tetragonal AlF3 (P4/nmm) | ML-r²SCAN | heat of formation -3.75 eV per atom
Sb (Cmce), dilute Si solute | ML-r2SCAN+rVV10 | enthalpy of dissolution of the solute from its elemental form 0.67 eV
tetragonal O6ReSr2Zn (I4/m), (001) surface | ML-r²SCAN | workfunction 2.41 eV
AlAs/Al0.8125Ga0.1875As heterojunction, (001) orientation, at the in-plane lattice constant of In0.125Ga0.875As | ML-HSE06+SOC (remark: this method failed a lab check) | Ev(first layer) - Ev(second layer) -0.12 eV